a-MgO-Y₂O₃ (molar ratio 93:7)
functional: ML-r2SCAN
remark: a learned potential made the glass
formation energy per atom (ΔE_f): -2.8 eV atom⁻¹

amorphous Ge51Sc49 oxide
functional: ML-r2SCAN
remark: a learned potential made the glass
formation energy per atom (ΔE_f): -2.8 eV atom⁻¹

a-Se₆₂As₂₂Si₁₆
functional: ML-r²SCAN+D3
remark: a learned potential made the glass
formation energy per atom (ΔE_f): -0.2 eV atom⁻¹

a-SiO₂-Sc₂O₃-Al₂O₃-Y₂O₃ (molar ratio 58.2:18.4:12.8:10.6)
functional: ML-r2SCAN
remark: a learned potential made the glass
formation energy per atom (ΔE_f): -3.3 eV atom⁻¹

a-S₅₁Si₂₄Se₁₅Ga₁₀
functional: ML-r²SCAN+D3
remark: a learned potential made the glass
formation energy per atom (ΔE_f): -0.5 eV atom⁻¹

a-As₅₃Se₃₆Te₁₁
functional: ML-r²SCAN+D3
remark: a learned potential made the glass
formation energy per atom (ΔE_f): 0.0 eV atom⁻¹

a-SiO₂-Al₂O₃-La₂O₃-SrO (molar ratio 66.7:15.4:12.8:5.1)
functional: ML-r2SCAN
remark: a learned potential made the glass
formation energy per atom (ΔE_f): -3.2 eV atom⁻¹

amorphous Ge13As7S45Te35
functional: ML-r²SCAN+D3
remark: a learned potential made the glass
formation energy per atom (ΔE_f): -0.1 eV atom⁻¹